Output of a DFT surrogate (not first-principles results)

## CaCu₃Ti₄O₁₂ (Im3̄), (321) slab
ML-r2SCAN results
ionization energy: 5.75 eV